Surrogate-model predictions

At the ML-predicted HSE06 level, Sr occupying one Si site adjacent to Mg occupying one Si site in β-Si3N4 shows a binding energy associated with Mg_Si(-2) + Sr_Si(-1) → Mg_Si–Sr_Si(-3) of -0.38 eV. According to estimated HSE06, N on P's site next to interstitial F in zinc-blende InP has a pair binding energy at total charge +1 of 0.56 eV. At the ML-HSE06 level, the Li_Ge-O_Ge complex in zinc-blende SiGe (an ordered alloy) shows a pair binding energy (Li_Ge(-2) + O_Ge(0) → Li_Ge–O_Ge(-2)) of 1.13 eV. According to ML-HSE06, a nearest-neighbor pair of phosphorus in place of one carbon atom and a Bi_C substitution in 4H-SiC has a binding energy (positive if they attract) (Bi_C(+1) + P_C(+1) → Bi_C–P_C(+2)) of -0.51 eV. According to ML-HSE06, I on O's site next to interstitial Ni in monoclinic HfO2 has a binding energy (attraction positive) for I_O(+1) + Ni_i(0) → I_O–Ni_i(+1) of 0.55 eV. At the surrogate HSE06 level, the nearest-neighbour pair of the N interstitial and substitutional Cl on the O site in baddeleyite (ZrO2) shows a stabilization energy of the pair in Cl_O(+1) + N_i(+1) → Cl_O–N_i(+2) of 0.09 eV. At the ML-estimated HSE06 level, the nearest-neighbour configuration of substitutional P on the O site and Ga occupying one Si site in α-quartz SiO2 (P3221) shows a reaction energy gain for Ga_Si(+1) + P_O(+3) → Ga_Si–P_O(+4) of 5.92 eV. According to ML-estimated HSE06, the nearest-neighbour pair of a single As atom replacing O and an extra O atom between lattice sites in α-Al2O3 has a stabilization energy of the pair in As_O(+2) + O_i(0) → As_O–O_i(+2) of 2.48 eV. At the estimated HSE06 level, the C-on-Sb substitution next to Si at a site normally held by Ga in cubic GaSb shows a binding energy at E_F = the valence band's top of 0.22 eV. At the ML-estimated HSE06 level, a nearest-neighbor pair of Re substituting for Si and a Cl atom occupying a N site in orthorhombic Si2N2O shows a pair binding energy for a Fermi level at the valence band's top of -2.54 eV. According to ML-estimated HSE06, the Ag_Al-Sc_La pair in rhombohedral LaAlO3 (R-3c) has a E_B (neutral) of 0.51 eV. According to ML-predicted HSE06, B on Zn's site next to Sn on Zn's site in zinc-blende ZnTe has a Fermi-level-dependent binding energy at the conduction band's bottom of 0.28 eV. At the ML-predicted HSE06 level, the N interstitial and a single In atom replacing Si side by side in c-Si shows a binding energy (positive if they attract) (In_Si(-1) + N_i(+1) → In_Si–N_i(0)) of 1.09 eV. According to ML-estimated HSE06, Cd at a Zn site next to a F atom at an interstitial site in InGaZnO4 (P2/m) (an ordered alloy) has a binding energy (positive if they attract) (Cd_Zn(0) + F_i(0) → Cd_Zn–F_i(0)) of 0.26 eV. At the ML-predicted HSE06 level, a complex of a Cu atom occupying a Mg site and S in place of one O atom in MgO (Fm-3m) shows a binding energy of the pair in charge state 0 of 0.87 eV. According to ML-predicted HSE06, B on Ga's site next to W on Ga's site in zinc-blende GaP (F-43m) has a binding energy for B_Ga(0) + W_Ga(+1) → B_Ga–W_Ga(+1) of 0.07 eV. At the ML-estimated HSE06 level, the Br_O-F_i complex in cuprite Cu2O shows a neutral-state association energy of 2.02 eV. At the surrogate HSE06 level, substitutional strontium on the oxygen sublattice beside arsenic in place of one strontium atom in antiferrodistortive SrTiO3 shows a binding energy of the complex formed via As_Sr(+1) + Sr_O(+4) → As_Sr–Sr_O(+5) of 1.31 eV. According to estimated HSE06, the Se_O-Se_O pair in bixbyite In2O3 has a binding energy (positive if they attract) (Fermi level at the conduction band's bottom) of 0.3 eV. According to surrogate HSE06, a single O vacancy paired with one Fe atom in place of a host Y atom at nearest-neighbour distance in cubic Y2O3 (Ia-3) has a fixed-charge binding energy for Fe_Y(-2) + v_O(0) → Fe_Y–v_O(-2) of 0.81 eV. According to estimated HSE06, the Y-on-Si substitution immediately neighbouring Ta occupying one Si site in zircon, ZrSiO4 has a binding energy (positive if they attract) (Ta_Si(-1) + Y_Si(-1) → Ta_Si–Y_Si(-2)) of 0.05 eV. At the estimated HSE06 level, the nearest-neighbour pair of the Ta-on-Mo substitution and the O interstitial in 2H-MoS2 shows a binding energy (Fermi level at the conduction band's bottom) of 0.11 eV. At the ML-predicted HSE06 level, Sc occupying one Zn site as a nearest neighbour of Zn on the Se sublattice in sphalerite ZnSe shows a reaction energy gain for Sc_Zn(+1) + Zn_Se(-1) → Sc_Zn–Zn_Se(0) of 0.92 eV. According to surrogate HSE06, the nearest-neighbour pair of the W-on-Ga substitution and interstitial Cu in β-Ga2O3 has a binding energy (positive if they attract) (W_Ga(0) + Cu_i(-1) → W_Ga–Cu_i(-1)) of 0.56 eV.